Surrogate-model predictions

Task: estimate the estimated HSE06 result for the Al_Ga-Cd_Ga pair in beta-Ga2O3.
Answer: binding energy evaluated at mid-gap 0.05 eV

Task: estimate the estimated HSE06 result for the Se_O-H_i complex in hafnon, HfSiO4.
Answer: defect-pair binding energy for Se_O(0) + H_i(+1) → Se_O–H_i(+1) 0.39 eV

Q: What does surrogate HSE06 give for the Cd_Ga-Li_i complex in zinc-blende GaP?
A: The binding energy (positive if they attract) (between neutral defects) is 2.76 eV.

Q: What does ML-HSE06 give for an extra Li atom between lattice sites and a single Cl atom replacing S side by side in bulk 2H-MoS2?
A: The binding energy (attraction positive) for Cl_S(0) + Li_i(+1) + e⁻ → Cl_S–Li_i(0) is 0.09 eV.

Task: estimate the ML-estimated HSE06 result for a complex of phosphorus on the oxygen site and substitutional silicon on the hafnium sublattice in polar orthorhombic HfO2.
Answer: charge-conserving binding energy for P_O(+7) + Si_Hf(0) → P_O–Si_Hf(+7) 2.92 eV

Q: What does surrogate HSE06 give for the As_Cu-Ta_Cu pair in Cu2O (Pn-3m)?
A: The binding energy (positive if they attract) (Fermi level at mid-gap) is 0.37 eV.

Q: What does ML-predicted HSE06 give for the F_O-Li_i pair in HfZrO4 (Pc) (an ordered alloy)?
A: The pair binding energy for a Fermi level at the host's own trapped hole's level is -0.13 eV.

Task: estimate the ML-estimated HSE06 result for La on Al's site next to interstitial Cu in alpha-Al2O3 (R-3c).
Answer: binding energy for La_Al(0) + Cu_i(-1) → La_Al–Cu_i(-1) 0.76 eV

Q: What does ML-estimated HSE06 give for a complex of a single H interstitial and a single Ni interstitial at nearest-neighbour separation in Ge-I?
A: The binding energy for all-neutral constituents is 0.47 eV.

Task: estimate the surrogate HSE06 result for Re on the Ga site beside an Al atom occupying an In site in InGaZnO4 (P2/m) (an ordered alloy).
Answer: binding energy of the neutral pair 0.06 eV

Task: estimate the ML-predicted HSE06 result for the Mg_Zr-Nb_Zr pair in monoclinic ZrO2 (P21/c).
Answer: pair binding energy (Mg_Zr(0) + Nb_Zr(+1) → Mg_Zr–Nb_Zr(+1)) 0.18 eV

Q: What does ML-HSE06 give for the first-neighbour pair formed by Si occupying one Y site and B substituting for Y in bixbyite Y2O3?
A: The fixed-charge binding energy (q = -3) is 1 eV.

Q: What does ML-estimated HSE06 give for the nearest-neighbour pair of a single Zr atom replacing C and B at a site normally held by Si in 4H-SiC?
A: The binding energy (Fermi level at the conduction band's bottom) is 1.22 eV.

Q: What does ML-predicted HSE06 give for Al occupying one La site as a nearest neighbour of the Cu_La substitutional defect in A-type La2O3?
A: The complex binding energy for total charge -1 is 0.33 eV.

Q: What does surrogate HSE06 give for B on the In sublattice paired with one Sc atom in place of a host In atom at nearest-neighbour distance in bixbyite In2O3?
A: The binding energy in the neutral charge state is 0.11 eV.

Task: estimate the ML-estimated HSE06 result for the H interstitial with the Sc_W substitutional defect as its nearest neighbour in 2H-WS2 (P63/mmc).
Answer: complex binding energy, Sc_W(-1) + H_i(+1) → Sc_W–H_i(0) 1.06 eV

Q: What does ML-predicted HSE06 give for titanium in place of one carbon atom beside silver substituting for carbon in diamond?
A: The pair binding energy (Ag_C(0) + Ti_C(0) → Ag_C–Ti_C(0)) is 4.13 eV.

Task: estimate the surrogate HSE06 result for a Si_Zn substitution next to a vacancy on the zinc site in zinc-blende ZnS.
Answer: binding energy (positive if they attract) (between neutral defects) 4.98 eV

Task: estimate the ML-estimated HSE06 result for the Mo_Si-Mn_i pair in orthorhombic Si2N2O.
Answer: binding energy (positive if they attract) (between neutral defects) 1.35 eV

Q: What does ML-estimated HSE06 give for the La_Al-H_i complex in wurtzite AlN (P63mc)?
A: The binding energy (positive if they attract) (La_Al(0) + H_i(+1) → La_Al–H_i(+1)) is 0.87 eV.

Task: estimate the ML-estimated HSE06 result for Cd on Mg's site next to Na on Mg's site in B1 MgO.
Answer: binding energy (Fermi level at the valence band's top) 0.41 eV

Q: What does surrogate HSE06 give for Na at an interstitial site directly beside one Mo atom in place of a host Sc atom in cubic Sc2O3?
A: The binding energy (positive if they attract) (between neutral defects) is 1.12 eV.

Q: What does ML-predicted HSE06 give for Si occupying one B site immediately neighbouring Ta at a site normally held by B in bulk hexagonal BN?
A: The binding energy (positive if they attract) (Fermi level at mid-gap) is 0.41 eV.

Q: What does surrogate HSE06 give for a complex of a C_O substitution and Cl at an O site in wurtzite ZnO (P63mc)?
A: The energy gain upon C_O(-1) + Cl_O(+1) → C_O–Cl_O(0) is 0.64 eV.